Approximate values: calculated results with some random noise added.

With exchange and correlation described by approximate r2SCAN+rVV10 with HSE06 band edges, the valence band offset of AgInS2 with respect to ZrSe3 for I-42d AgInS2(103) on P21/m ZrSe3(001) is about -0.16 eV.
The predicted binding energy for neutral defects (> 0 is attractive) for the O_i-As_Si associate in 4H-silicon carbide, using approximate HSE, is -0.04 eV.
Note on MoSeS on HfSeS: conduction band offset of MoSeS with respect to HfSeS with approximate r2SCAN+rVV10 with HSE06 band edges is 0.53 eV.
The approximate r²SCAN energy of segregation from the silicon interior to the interface for Te substituting for Ge or Si at the Si0.75Ge0.25/Si(110) heterointerface (areal density 0.6 × 10¹⁴ cm⁻²) (remark: the alloy is an ordered stand-in) is about -0.1 eV.
Evaluating the valence band offset of CaMg2Sb2 with respect to MgO for the CaMg2Sb2(10-11) [P-3m1]/MgO(100) [Fm-3m] heterojunction with approximate r2SCAN+rVV10 with HSE06 band edges gives 2.57 eV.
Modelling the Ru (20-23) GB + C interstitial (site #3) with approximate r2SCAN (Ansatz, on a learned potential's structure, mesh ang: 32), one finds that the energy of segregation per defect is -0.6 eV.
The approximate HSE06 + SOC data give the change in electron barrier height (ΔΦB,n) for the B-doped a-Ti0.50Si0.50/Si contact (sample 1, dopant on Si site 1 in plane 5, with 4 Si neighbors) as 0.9 eV.
Within the approximate r2SCAN+rVV10 with HSE06 band edges approximation, the n-type Schottky barrier for 1L-MoSSe (Se side down) in contact with Co(10-10) (remark: this method failed a lab check: a barrier's change between two contacts, against spectra) takes the value 1.1 eV.
The value we adopt for the approximate HSE binding energy for neutral defects (> 0 is attractive) of the Vac_O-Ga_Zn associate in B4 zinc oxide is about -0.38 eV.
Using approximate r²SCAN, we find that the migration barrier in all three dimensions for the F–vacancy pair moving on the N sublattice in hexagonal boron nitride (P63/mmc, 3+ charge state) (remark: r2SCAN's barrier changed by -0.39 eV from the smaller supercell to the larger, so it may not be converged in the cell's size; The guest and the vacancy have formal charges of one sign, so they may repel, and be kept together only by the definition; At the highest saddle the closed shell isn't the lowest electronic state) is about 3.91 eV.
The value we adopt for the approximate r2SCAN+rVV10 work per unit area to separate the interface into two free surfaces of the ZnCO3(10-14) [R-3c]/CdO(100) [Fm-3m] interface is 0.28 J/m2.
Note on the Ag–vacancy pair moving on the Ti sublattice in rock-salt titanium carbide (Fm-3m) (remark: The search reached its limit of time before it had tried every likely hop, so a lower path is likelier than usual; The C atoms round a vacancy of Ti can bond to each other in many ways, of which a search meets only some): migration barrier in all three dimensions with approximate r²SCAN is 6.20 eV.
For the 2D heterostructure GaS/WSe2, the approximate r2SCAN+rVV10 with HSE06 band edges conduction band offset of GaS with respect to WSe2 is about -0.11 eV.
Within approximate HSE, the metastable (3+/2+) thermodynamic transition level below the conduction band edge for C on O's site in bixbyite In2O3 (Ia-3) comes to about 0.88 eV.
Question: For GaP0.25Sb0.75/CdS0.875Se0.125 on ZnS0.375Te0.625(110), what is the valence band offset of GaP0.25Sb0.75 with respect to CdS0.875Se0.125 in approximate HSE06 + SOC? Answer: about 2.0 eV.
